Within ML-r2SCAN with HSE06's shift, amorphous Ba35Si33Pb25As7 oxide (remark: a learned potential made the glass; this method failed a lab check) is found to have a predicted Tauc gap of 3.79 eV.
amorphous Ti48Nb29Al23 oxide was studied in ML-r2SCAN with HSE06's shift (remark: a learned potential made the glass; this method failed a lab check), where its predicted Tauc gap equals 4.13 eV.
a-Si21.2Al15.3O59.7N3.8 was studied in ML-r2SCAN with HSE06's shift (remark: a learned potential made the glass; this method failed a lab check), where its predicted Tauc gap equals 6.17 eV.
a-Zr-La-Nb-O (cation ratio Zr:La:Nb = 53:25:22) was studied in ML-r2SCAN with HSE06's shift (remark: a learned potential made the glass; this method failed a lab check), where its predicted Tauc gap equals 4.60 eV.
Within ML-r2SCAN with HSE06's shift, a-B-Zr-Ta-O (cation ratio B:Zr:Ta = 56:25:19) (remark: a learned potential made the glass; this method failed a lab check) is found to have a predicted Tauc gap of 5.19 eV.
Within ML-r2SCAN with HSE06's shift, amorphous Si51Co49 oxynitride with 16% N (remark: a learned potential made the glass; this method failed a lab check) is found to have a predicted Tauc gap of 4.28 eV.
amorphous germanium-arsenic-selenium (11 at.% Ge, 46 at.% As and 43 at.% Se) was studied in ML-r2SCAN with HSE06's shift (remark: a learned potential made the glass; this method failed a lab check), where its predicted Tauc gap equals 1.34 eV.
Within ML-r2SCAN with HSE06's shift, a-Al24.7Ge13Hf5.6O21.5N35.2 (remark: a learned potential made the glass; this method failed a lab check) is found to have a predicted Tauc gap of 3.73 eV.
a-Si-Y-B-O (cation ratio Si:Y:B = 56:35:9) was studied in ML-r2SCAN with HSE06's shift (remark: a learned potential made the glass; this method failed a lab check), where its predicted Tauc gap equals 6.51 eV.
amorphous La50W36Te14 oxide was studied in ML-r2SCAN with HSE06's shift (remark: a learned potential made the glass; this method failed a lab check), where its predicted Tauc gap equals 4.21 eV.
a-Si23.5Sr11.5Hf5.5Ba2.1O28.7N28.7 was studied in ML-r2SCAN with HSE06's shift (remark: a learned potential made the glass; this method failed a lab check), where its predicted Tauc gap equals 4.08 eV.
a-Hf19La18.6Al3.7O33.5N25.3 was studied in ML-r2SCAN with HSE06's shift (remark: a learned potential made the glass; this method failed a lab check), where its predicted Tauc gap equals 3.30 eV.